Surrogate-model predictions

- P6$_3$/mmc NiSb (0001) deposited on Im$\bar{3}$m K (111): ML-r²SCAN+rVV10 work of interfacial separation 1.01 J/m2
- I4$_1$/a BaMoO$_4$ (112) deposited on Fd$\bar{3}$m MgIn$_2$S$_4$ (100): ML-r²SCAN+rVV10 work of interfacial separation 0.53 J/m2